Please note that all values here are machine-learned estimates of the indicated method's results, not actual calculations or measurements. Some random noise has been added.

For the dopant segregation energy for Te occupying one Ge site at the boundary between Ge(111) and a film of NiSi (MnP type) (remark: an idealized interface), the surrogate DFT-r2SCAN value is about -2.5 eV.
The surrogate DFT-r2SCAN value of the dopant segregation energy (positive if the dopant prefers the semiconductor interior to every interface site) for the a-Ho2Si2O7/Si(100) heterointerface hosting the S-on-Si substitution (remark: an idealized interface; a learned potential made the glass) is about -1.58 eV.
The surrogate DFT-r2SCAN prediction for the segregation energy (dopant energy at the best interface site minus that inside the semiconductor) of the Re (hcp)/Si(110) heterointerface hosting the H_i defect (remark: an idealized interface) is -1.5 eV.
For an interface between NbNi3 and Si(100) containing the Cr interstitial (remark: an idealized interface), we find the surrogate DFT-r2SCAN segregation energy per atom (most stable interface position minus a position inside the semiconductor) to be -1.34 eV.
With the surrogate DFT-r2SCAN functional, the bulk-to-interface transfer energy (dopant energy at the best interface site minus that in the semiconductor) for the TiAl2 (relaxed from COD 1528043)/Si(100) heterointerface hosting a substitutional Ga atom (remark: an idealized interface) works out to about -0.8 eV.
For a system consisting of a substitutional B atom sitting between the VIr film and the Si(100) surface (remark: an idealized interface), the surrogate DFT-r2SCAN dopant segregation energy (best interface site relative to the semiconductor interior, negative if the interface is preferred) is -1.0 eV.
What does surrogate DFT-r2SCAN give for the segregation energy (final minus initial energy as the dopant leaves the semiconductor interior for the best interface site) of an interface between Rh3Se8 and Si(100) containing substitutional Mg (remark: an idealized interface)? about -3.8 eV.
Surrogate DFT-r2SCAN | the Pt interstitial at the junction of HfGe and Si(110) (remark: an idealized interface) | solute segregation energy (energy with the dopant at its preferred interface site less that with it in the semiconductor) | -2.8 eV
Our surrogate DFT-r2SCAN estimate of the dopant segregation energy (best interface site relative to the semiconductor interior, negative if the interface is preferred) for Be on the Si sublattice in the interfacial region of ZrNi2Ga/SiGe(100) (remark: an idealized interface) is -1.20 eV.
In the case of the Mo_i defect where a-Al2Mg2O5 meets Si(100) (remark: an idealized interface; a learned potential made the glass), the segregation energy per dopant atom from surrogate DFT-r2SCAN is 0.3 eV.
Here the solute segregation energy (energy with the dopant at its preferred interface site less that with it in the semiconductor) for a single W interstitial at an interface site in the Hf3Ge2 (U3Si2 type)/Si(100) stack (remark: an idealized interface) is given by surrogate DFT-r2SCAN as about -3.0 eV.
